formula; space group; functional; result
BeCdTe2; No. 122; ML-r²SCAN; average phonon frequency ⟨ω⟩ 181 cm-1
Cl18Cs2PbTa6; No. 148; ML-r²SCAN; cohesive energy with SOC 4.3 eV per atom